Within ML-HSE06 hybrid DFT, CuGeF₆ [C2/c, #15] is found to have an estimated energy gap of 4.8 eV.
RhOs₃(010) [Pmmn, #59] was studied in ML-r2SCAN meta-GGA, where its electron work function equals 5.0 eV.
Within ML-r2SCAN+rVV10, amorphous Ag₆Sb₇S₈₇ (remark: a learned potential made the glass) is found to have an E of 14 GPa.
CuSm₂CsS₄ [Cmcm, #63] was studied in ML-r2SCAN and r2SCAN+rVV10, where its low-frequency dielectric constant equals 14.